{"compound": "amorphous Mg13P12As12Se63", "method": "ML-r2SCAN+rVV10", "remark": "a learned potential made the glass", "mass density (ρ) [g/cm^3]": 4.00}
{"compound": "CaInO4Sm", "space_group": "Pca2_1, No. 29", "system": "indium monovacancy, in the growth that favours it most", "method": "ML-r2SCAN with HSE06 band edges", "remark": "further charges may be stable", "midgap formation energy [eV]": 2.47}
{"compound": "LiBr(100) [Fm-3m] on top of MoO3(100) [Pnma]", "method": "ML-r2SCAN+rVV10 with HSE06 band edges", "hole barrier from LiBr into MoO3 [eV]": 2.46}
{"compound": "Ba5Mg4O21Tm8", "space_group": "I4/m, No. 87", "method": "ML-r²SCAN", "static dielectric constant ε0": 18.4}
{"compound": "Ag4Br6Cu2F13Fe2Sb", "space_group": "Cm, No. 8", "method": "ML-r2SCAN+U+rVV10", "mh* [m_0]": 3.06}
{"compound": "1L-HfSe2 on a Tl(0001) electrode", "method": "ML-r2SCAN+rVV10", "rigid work of separation [J/m²]": 0.55}
{"compound": "1L-BiOI on a NiSi2(111) electrode", "method": "ML-r2SCAN+rVV10 with HSE06 band edges", "remark": "this method failed a lab check", "ΦBn [eV]": -0.25}
{"compound": "Cl6In2Pa", "space_group": "P2_1/c, No. 14", "method": "ML-r2SCAN+rVV10", "mh* [m_0]": 33}
{"compound": "K3I2Br", "space_group": "C222", "method": "ML-r2SCAN and r2SCAN+rVV10", "static dielectric constant ε0": 4.87}
{"compound": "(11-20)-oriented AlAsMgSe surface", "space_group": "R3m, No. 160", "method": "an ML model of the study of adsorption in HSE06+D4 (starting from r2SCAN+rVV10's structures)", "S* adsorption energy ΔE_ads (hybrid DFT, HSE06+D4) [eV]": -0.39}
{"compound": "glassy Zr31Ti19As21Se29", "method": "ML-r2SCAN+rVV10", "remark": "a learned potential made the glass", "elastic modulus [GPa]": 85}
{"compound": "Ag6Ge2Mg", "space_group": "C2/m, No. 12", "method": "ML-r²SCAN", "ħω_p [eV]": 5.54}